Machine-learning estimates, not calculations

{"formula": "TiGa₃(101) on a CuAl₂(110) substrate", "xc": "estimated r2SCAN+rVV10", "work of separation [J/m²]": 2.5}
{"formula": "AlAs(110) on a Bi₂Se₃(0001) substrate", "xc": "estimated r2SCAN+rVV10", "work of separation [J/m²]": 0.2}
{"formula": "YAg(100) on a CaCl₂(100) substrate", "xc": "estimated r2SCAN+rVV10", "remark": "this method failed a lab check: work of separation", "work of separation [J/m²]": 0.6}
{"formula": "Zr(101̄1) on a Bi₄Se₃(0001) substrate", "xc": "estimated r2SCAN+rVV10", "work of separation [J/m²]": 3}
{"formula": "RbNdS₂(0001) on a SnSb₂Te₄(0001) substrate", "xc": "estimated r2SCAN+rVV10", "work of separation [J/m²]": 0.3}
{"formula": "YOF(0001) on a SrGa₂Te₄(110) substrate", "xc": "estimated r2SCAN+rVV10", "work of separation [J/m²]": 0.3}
{"formula": "CoSn₂(100) on a Mg(0001) substrate", "xc": "estimated r2SCAN+rVV10", "work of separation [J/m²]": 1.5}
{"formula": "hexagonal YSi₂(101̄0) on a Sr₃Ti₂O₇(001) substrate", "xc": "estimated r2SCAN+rVV10", "remark": "this method failed a lab check: work of separation", "work of separation [J/m²]": 1.4}
{"formula": "Y₂BiO₂(103) on an AuSn(0001) substrate", "xc": "estimated r2SCAN+rVV10", "work of separation [J/m²]": 1.3}
{"formula": "Ti₈C₅(011̄5) on an OsP₂(010) substrate", "xc": "estimated r2SCAN+rVV10", "remark": "this method failed a lab check: work of separation", "work of separation [J/m²]": 3.3}
{"formula": "TiAl(101) on an IrF₃(0001) substrate", "xc": "estimated r2SCAN+rVV10", "remark": "this method failed a lab check: work of separation", "work of separation [J/m²]": 4.3}
{"formula": "PdCoO₂(0001) on a ferroelectric orthorhombic HfO₂(100) substrate", "xc": "estimated r2SCAN+rVV10", "remark": "this method failed a lab check: work of separation", "work of separation [J/m²]": 2.2}
{"formula": "YZn(110) on a Cu₃Ge(100) substrate", "xc": "estimated r2SCAN+rVV10", "work of separation [J/m²]": 2.6}
{"formula": "LaMg(110) on a NaCl(110) substrate", "xc": "estimated r2SCAN+rVV10", "remark": "this method failed a lab check: work of separation", "work of separation [J/m²]": 0.8}
{"formula": "NbAs(103) on a TlErS₂(0001) substrate", "xc": "estimated r2SCAN+rVV10", "remark": "this method failed a lab check: work of separation", "work of separation [J/m²]": 0.4}
{"formula": "CoB(001) on a Mo₂C(010) substrate", "xc": "estimated r2SCAN+rVV10", "work of separation [J/m²]": 4.9}
{"formula": "R-3m BaGeF6(01-12) on Pnma Ca2Si(001)", "xc": "estimated r2SCAN+rVV10", "work of separation [J/m²]": 1.5}
{"formula": "Cu₃Al(001) on a NaBr(100) substrate", "xc": "estimated r2SCAN+rVV10", "remark": "this method failed a lab check: work of separation", "work of separation [J/m²]": 0.5}
{"formula": "TmTl(110) on a KPrO₂(101̄4) substrate", "xc": "estimated r2SCAN+rVV10", "remark": "this method failed a lab check: work of separation", "work of separation [J/m²]": 0.9}
{"formula": "I4/mcm TiSb2(110) on Fm-3m ScSb(100)", "xc": "estimated r2SCAN+rVV10", "work of separation [J/m²]": 1.1}
{"formula": "BaPd(010) on a TlSbTe₂(112̄0) substrate", "xc": "estimated r2SCAN+rVV10", "remark": "this method failed a lab check: work of separation", "work of separation [J/m²]": 1.3}
{"formula": "Pnma SrTa2O6(100) on R-3 CaPtF6(01-12)", "xc": "estimated r2SCAN+rVV10", "work of separation [J/m²]": 1}
{"formula": "MgPd(100) on a BaMoO₃(100) substrate", "xc": "estimated r2SCAN+rVV10", "work of separation [J/m²]": 1.7}
{"formula": "Al(111) in contact with BaWO₄(001)", "xc": "estimated r2SCAN+rVV10", "remark": "this method failed a lab check: a work of adhesion's change between two substrates", "work of separation [J/m²]": 0.6}
{"formula": "C2/m CuAl(001) on I-42m Cu2ZnSiTe4(001)", "xc": "estimated r2SCAN+rVV10", "remark": "this method failed a lab check: work of separation", "work of separation [J/m²]": 1.5}
{"formula": "Fm-3m Yb(110) on I41md TaP(103)", "xc": "estimated r2SCAN+rVV10", "work of separation [J/m²]": 2.2}
{"formula": "HfB₂(101̄1) on a Bi₂Te₃(0001) substrate", "xc": "estimated r2SCAN+rVV10", "remark": "this method failed a lab check: work of separation", "work of separation [J/m²]": 1}
{"formula": "Bi₂Ir₂O₇(100) on a triclinic HfZrO₄(001) [baddeleyite (001)] substrate", "xc": "estimated r2SCAN+rVV10", "remark": "this method failed a lab check: work of separation", "work of separation [J/m²]": 1.2}
{"formula": "LaRu₂(100) on a CaCN₂(011̄2) substrate", "xc": "estimated r2SCAN+rVV10", "remark": "this method failed a lab check: work of separation", "work of separation [J/m²]": 1}
{"formula": "Fd-3m NdPt2(110) on Fd-3m TiW(110) [bcc (110)]", "xc": "estimated r2SCAN+rVV10", "work of separation [J/m²]": 4}
{"formula": "Fm-3m TiN(100) on Fm-3m Co2MnAl(100)", "xc": "estimated r2SCAN+rVV10", "work of separation [J/m²]": 3}
{"formula": "CdCN₂(011̄2) on a Ca₂SiO₄(100) substrate", "xc": "estimated r2SCAN+rVV10", "work of separation [J/m²]": 1}